Values estimated by a neural network for possibly hypothetical materials (not calculations):

GeC (R3m) was studied in ML-r2SCAN, where its IIR of the strongest band equals 586 km/mol.

Within ML-r2SCAN, LaBi2S3F3 (P21) is found to have an IIR of the strongest band of 1199 km/mol.

UNCl (P4/nmm) was studied in ML-r2SCAN, where its IIR of the strongest band equals 3054 km/mol.

P2Te3O11 (P2_1/c) was studied in ML-r2SCAN+U and HSE06, where its IIR of the strongest band equals 2583 km/mol.

Bi4Mg14Na7Ba3K7Sb14 (P4mm) was studied in ML-r2SCAN+rVV10 and HSE06, where its IIR of the strongest band equals 1283 km/mol.

Rh2BeO4 (I4_1/amd) was studied in ML-r2SCAN+U and HSE06, where its IIR of the strongest band equals 1991 km/mol.

Mo2GdSbO9 (C2/c) was studied in ML-r2SCAN, where its IIR of the strongest band equals 2394 km/mol.

LiC3O3N3H3I (I-4) was studied in ML-r2SCAN+rVV10 and r2SCAN, where its IIR of the strongest band equals 5143 km/mol.

HoCsS2 (R-3m) was studied in ML-r2SCAN+rVV10 and r2SCAN, where its IIR of the strongest band equals 1129 km/mol.

Within ML-r2SCAN, Li12Na2KRbSi4O16 (I4/m) is found to have an IIR of the strongest band of 2932 km/mol.

Within ML-r2SCAN+U and HSE06, FeCoTeO6 (P4_2nm) is found to have an IIR of the strongest band of 2265 km/mol.

Within ML-r2SCAN+rVV10 and r2SCAN, CsDyS2 (R-3m) is found to have an IIR of the strongest band of 1161 km/mol.

Within ML-r2SCAN, KMg2(BO3)Cl2 (R32) is found to have an IIR of the strongest band of 2273 km/mol.

Within ML-r2SCAN, Ag3Ga2AlTe4S2 (P-1) is found to have an IIR of the strongest band of 571 km/mol.

PbLiI3 (R-3) was studied in ML-r2SCAN+rVV10 and PBEsol+U, where its IIR of the strongest band equals 492 km/mol.

NiPr4RaSe2O6 (Immm) was studied in ML-r2SCAN+U and HSE06, where its IIR of the strongest band equals 2417 km/mol.